Machine-learning estimates, not calculations

[ML-estimated DFT-HSE06] monoclinic ZrO2, Cu–C defect pair (Cu_Zr–C_i) (remark: shallow levels aren't counted): transition level ε(−2/−1) measured from the VBM = 3.57 eV
[ML-predicted DFT-HSE06] diamond-cubic Ge, Bi–Te defect pair (BiGe–TeGe) (remark: shallow levels aren't counted): transition level ε(+1/+3) measured from the VBM = 0.24 eV
[ML-DFT-HSE06] wurtzite GaN in P6_3mc, Sb–Be defect pair (Sb_Ga–Be_i) (remark: shallow levels aren't counted): transition level ε(+1/+2) measured from the VBM = 3.06 eV
[ML-DFT-HSE06] 3C-SiC in F-43m, B on Si's site next to interstitial O (remark: shallow levels aren't counted): transition level ε(−1/0) measured from the VBM = 1.14 eV
[ML-estimated DFT-HSE06] ferroelectric orthorhombic HfO2, B–N defect pair (B_Hf–N_i) (remark: shallow levels aren't counted): transition level ε(−1/0) measured from the VBM = 3.09 eV
[ML-predicted DFT-HSE06] α-quartz SiO2 in P3_221, Sb–F defect pair (Sb_Si–F_i) (remark: shallow levels aren't counted): transition level ε(0/+1) measured from the VBM = 0.33 eV
[ML-estimated DFT-HSE06] beta-Ga2O3 in C2/m, Re–Sb defect pair (ReGa–SbGa) (remark: shallow levels aren't counted): transition level ε(+4/+5) measured from the VBM = 0.9 eV
[ML-estimated DFT-HSE06] alpha-Al2O3 in R-3c, Ta on Al's site next to a vacancy of O (remark: shallow levels aren't counted): transition level ε(−1/0) measured from the VBM = 6.58 eV
[surrogate DFT-HSE06] diamond cubic Si in Fd-3m, H–Li defect pair (H_i–Li_i) (remark: shallow levels aren't counted): transition level ε(0/+2) measured from the VBM = 0.09 eV
[ML-estimated DFT-HSE06] monoclinic HfZrO4 in Pc, Sr–Hf defect pair (Sr_Hf–Hf_i), chemically ordered alloy (remark: shallow levels aren't counted): transition level ε(−2/−1) measured from the VBM = 4.84 eV
[ML-DFT-HSE06] h-BN in P6_3/mmc, Ca–P defect pair (CaB–PB) (remark: shallow levels aren't counted): transition level ε(−1/+1) measured from the VBM = 3.85 eV